These calculated values have been blurred a little, so none is exact.

The segregation energy (from the interior of GaAs) that approximate r2SCAN assigns to the AlAs/GaAs(001) heterojunction with an interfacial Cu interstitial (0.78×10¹⁴/cm²) is -0.11 eV.
For the In₀.₅Al₀.₅As/In₀.₅Ga₀.₅As(001) heterojunction with an interfacial Cl interstitial (1.44×10¹⁴/cm²), the segregation energy (from the interior of In0.5Ga0.5As) at the approximate r2SCAN level of theory is -0.14 eV.
The approximate r2SCAN functional places the segregation energy (from the interior of Ge) for Ge on (001) Si with Tl substitution for either Ge or Si at the interface (0.84×10¹⁴/cm²) at 0.13 eV.
Question: For Mg in place of Ga or In at the interface of In0.5Ga0.5P on GaAs(001) (0.78×10¹⁴ per cm²), what is the segregation energy (from the interior of GaAs) in approximate r2SCAN? Answer: -0.13 eV.
The approximate HSE06 value of the segregation energy (from the interior of In0.5Ga0.5As) for Be in place of Ga or In at the interface of In0.5Ga0.5As on InP(001) (1.43×10¹⁴ per cm²) is 0.0 eV.
In the approximate r2SCAN description of Sn substituting for Ga or In at the In₀.₂₅Ga₀.₇₅N/GaN(0001) interface (2.85×10¹⁴/cm²), the segregation energy (from the interior of In0.25Ga0.75N) is about -0.09 eV.
Approximate r2SCAN predicts the segregation energy (from the interior of GaP) for interstitial O at the GaP/Si(001) interface (1.69×10¹⁴/cm²) to be -1.59 eV.
At the approximate r2SCAN level, the segregation energy (from the interior of GaAs) for Sc substituting for Al or Ga at the Al₀.₂₅Ga₀.₇₅As/GaAs(001) interface (0.78×10¹⁴/cm²) is -0.01 eV.
The approximate r2SCAN data give the segregation energy (from the interior of GaN) for Cd substituting for Ga or In at the In₀.₂₅Ga₀.₇₅N/GaN(0001) interface (2.85×10¹⁴/cm²) (remark: a nearly equal site gives another shift) as about -0.28 eV.
For the Al₀.₂₅Ga₀.₇₅N/GaN(0001) heterojunction with an interfacial F interstitial (0.95×10¹⁴/cm²), the segregation energy (from the interior of Al0.25Ga0.75N) expected from approximate r2SCAN is about -0.11 eV.
Q: What is the approximate r2SCAN segregation energy (from the interior of Si0.75Ge0.25) for Zn in place of Ge or Si at the interface of Si0.75Ge0.25 on Si(110) (1.19×10¹⁴ per cm²) (remark: the alloy is an ordered stand-in)? A: 0.0 eV.
At the approximate HSE06 level, the segregation energy (from the interior of In0.5Ga0.5As) for Sn substituting for Ga or In at the In₀.₅Ga₀.₅As/InP(001) interface (1.43×10¹⁴/cm²) is about 0.01 eV.
Result for lead occupying Ge or Si lattice sites at the interface of Si₀.₅Ge₀.₅ on (001)-oriented silicon (1.69×10¹⁴/cm²) (remark: the alloy is an ordered stand-in), approximate r2SCAN level, segregation energy (from the interior of Si): about -0.08 eV.
If you need the segregation energy (from the interior of Si) for substitutional Al on the Si site at the GaP/Si(001) interface (0.84×10¹⁴/cm²), approximate r2SCAN gives about -1.0 eV.
For reference, the approximate r2SCAN segregation energy (from the interior of Si) for the O interstitial at the interface between Ge and the Si(110) substrate (0.8×10¹⁴/cm²) is about 0.0 eV.
The entry for N in place of Sb at the interface of InAs on GaSb(001) (1.33×10¹⁴ per cm²) records the approximate r2SCAN segregation energy (from the interior of GaSb) as about -0.3 eV.
Within approximate r2SCAN, the segregation energy (from the interior of In0.5Al0.5As) for Fe in place of Al, Ga or In at the interface of In0.5Al0.5As on In0.5Ga0.5As(001) (1.44×10¹⁴ per cm²) comes to about -0.20 eV.
Modelling Ge in place of Ga or In at the interface of In0.5Ga0.5As on InP(001) (1.43×10¹⁴ per cm²) with approximate r2SCAN, one finds that the segregation energy (from the interior of InP) is about -0.1 eV.
